Predictions of a model fitted to DFT for real and hypothetical materials.

According to ML-r2SCAN+U, Li5Bi2Fe3O10 (P1) has an estimated band-gap energy of 2.01 eV. According to ML-r2SCAN meta-GGA, RhPtSb2 (P-3m1, #164) has an estimated band-gap energy of 0.00 eV. According to ML-r2SCANh, Al5As3Te3 (Pmm2) has an estimated band-gap energy of 1.43 eV. At the ML-r2SCAN+rVV10 level, C14H30Br2O14 (P-1, #2) shows an estimated band-gap energy of 4.74 eV. At the ML-r2SCAN+U level, CoPO4 (Cc, #9) shows an estimated band-gap energy of 1.75 eV. At the ML-r2SCAN+rVV10 level, GaCo4S6 (Cc, #9) shows an estimated band-gap energy of 0.04 eV. At the ML-r2SCAN+rVV10 level, Y18In12Ag5Te18Se12 (Amm2) shows an estimated band-gap energy of 0.00 eV. According to ML-r2SCAN meta-GGA, Ba2YSe3 (P-3m1, #164) has an estimated band-gap energy of 0.00 eV. According to ML-r2SCAN+rVV10, Al4Cr3Fe3Ge2 (C2/m) has an estimated band-gap energy of 0.00 eV. According to ML-r2SCAN+rVV10, Li3Cd3SbAs2 (Imm2) has an estimated band-gap energy of 0.54 eV. At the ML-r2SCAN+rVV10 level, Ca4GeBi (C2/c) shows an estimated band-gap energy of 0.00 eV. According to ML-r2SCAN+rVV10, Sr12Sn2Te2As2P4O (P-4m2, #115) has an estimated band-gap energy of 0.16 eV. According to ML-r2SCAN meta-GGA, CuHgZn2GaS5 (P1, #1) has an estimated band-gap energy of 1.05 eV. At the ML-r2SCAN meta-GGA level, VNi5Co6 (Immm, #71) shows an estimated band-gap energy of 0.00 eV. At the ML-r2SCAN meta-GGA level, Cs6Li6Cr4Ge2As5 (P-6m2) shows an estimated band-gap energy of 0.00 eV. At the ML-r2SCAN+rVV10 level, Au2HfS3 (P-3m1, #164) shows an estimated band-gap energy of 0.77 eV.